## PbPt26C27 [F-43m]
ML-r2SCANh results
predicted energy band gap: 0.17 eV

## β-Al1.25In0.25Ga0.5O3/β-(Al0.125Ga0.875)2O3 heterojunction grown on β-Al0.25In0.25Ga1.5O3(−201)
an ML model of a dielectric-dependent hybrid + spin-orbit coupling results
remark: this method failed a lab check
valence band offset E_v(β-Al1.25In0.25Ga0.5O3) − E_v(β-Al0.25Ga1.75O3): -0.13 eV

## Ni7SnO16 [P-3m1]
ML-r2SCAN+U and HSE06 results
optical permittivity ε_opt: 7.18

## ZnSe2 (100) [Pa-3] covered by TaS2 (0001) [P6_3/mmc], coincidence cell 2
ML-r2SCAN+rVV10 with HSE06 band edges results
remark: this method failed a lab check
Schottky barrier to the conduction band: 1.60 eV

## Sr2Nb8O11 [I4/mmm]
ML-DFT (r2SCAN) results
heat of formation: -2.51 eV/atom

## P21/c Pd7Se2(001) on P63/mmc SrAgP(10-10)
ML-r2SCAN+rVV10 with HSE06 band edges results
remark: this method failed a lab check
Schottky barrier to the conduction band: 1.07 eV

## Cr2Te9 [C2/c], (110) surface, from the bulk band edges
ML-r2SCAN+rVV10 results
VBM depth below vacuum: 4.92 eV

## Gd2PdMo [Pmc2_1]
ML-DFT (r2SCAN) results
bulk modulus K: 83 GPa

## Cr2RhS2O4(20-1) [C2]
ML-DFT (r2SCAN) results
surface formation energy: 0.85 J/m^2

## non-crystalline 48Ta2O5-28Y2O3-24La2O3 (mol%)
ML-r2SCAN+rVV10 results
remark: a learned potential made the glass
elastic modulus (E): 96 GPa

## amorphous Zr68Al32 oxynitride with 40% N
ML-r2SCAN with HSE06's shift results
remark: a learned potential made the glass; this method failed a lab check
predicted Tauc bandgap E_g: 3.39 eV

## amorphous Ge11Ga20Te53Se16
ML-hybrid DFT (HSE06) results
remark: a learned potential made the glass
predicted band gap excluding tail states: 1.46 eV

## non-crystalline Hf0.88Ba0.12O1.209N0.447
ML-r2SCAN with HSE06's shift results
remark: a learned potential made the glass; this method failed a lab check
predicted Tauc bandgap E_g: 3.72 eV

## Ti2TaN3 [C2/m]
ML-DFT (r2SCAN) results
bare plasma frequency ω_pl: 7.17 eV

## Hg0.375Cd0.125Mg0.5Te/CdMgTe (50% Cd) heterojunction grown on CdTe(001)
ML-HSE06 + spin-orbit coupling results
remark: this method failed a lab check
valence band offset E_v(Hg0.375Cd0.125Mg0.5Te) − E_v(Cd0.5Mg0.5Te): 0.22 eV

## BaRa4NiMo2O12(100) [Amm2]
an ML model of the study of adsorption in HSE06 (starting from r2SCAN's structures) results
E_ads(H) from HSE06: -0.68 eV

## Cs2FeSbCl6 [Fm-3m], (111) surface
ML-DFT (r2SCAN) results
VBM depth below vacuum: 4.61 eV

## Ba6Mg7 [R-3m]
ML-DFT (r2SCAN) results
bare plasma frequency ω_pl: 2.11 eV

## non-crystalline Y19Te65Se16
ML-DFT (r2SCAN) results
remark: a learned potential made the glass
ε(0): 27.2

## BeGaAsTe [R3m], (11-20) surface
ML-r2SCAN+rVV10 results
VBM depth below vacuum: 5.30 eV

## film of V3Sb (110) [Pm-3n] on NiFe2O4 (100) [Imma] [spinel (110)]
ML-r2SCAN+rVV10 results
remark: this method failed a lab check
interface separation energy: 4.66 J/m^2

## R32 Ni3Se2(11-20) on Pnma TaVO5(100)
ML-r2SCAN+rVV10 with HSE06 band edges results
remark: this method failed a lab check
Schottky barrier to the conduction band: 0.11 eV

## LiSbTe2 [P4_122]
ML-DFT (PBEsol) results
predicted energy band gap: 0.55 eV

## C12H21PO2 [P-1]
ML-r2SCAN+rVV10 results
conduction-band effective mass: 6.3 m_0

## Dy2Ni2Sn [Immm]
ML-DFT (r2SCAN) results
rigidity modulus: 34.5 GPa

## a-SiO2 with a TaTl metal gate
ML-DFT (r2SCAN) results
remark: a learned potential made the glass; this method failed a lab check
effective metal work function: 3.94 eV

## SbNbReO6 [R3]
ML-hybrid DFT (HSE06) results
heat of formation: -1.80 eV/atom

## GdOs3B2 [P6/mmm]
ML-DFT (r2SCAN) results
predicted energy band gap: 0.00 eV

## ScCdSn [P6_3/mmc]
ML-DFT (r2SCAN) results
bare plasma frequency ω_pl: 2.60 eV

## interface between HfGe2 and AlGaSb2 (110)
ML-DFT (r2SCAN) results
energy per unit interface area: 0.79 J/m^2

## InAsP (87.5% P)/HgZnSe (37.5% Hg) heterojunction grown on InP(110)
ML-HSE06 + spin-orbit coupling results
remark: this method failed a lab check
conduction band offset E_c(Hg0.375Zn0.625Se) − E_c(InAs0.125P0.875): -0.39 eV

## Cs2Na3Br5 [C2/m]
ML-r2SCAN+rVV10 results
predicted energy band gap: 4.71 eV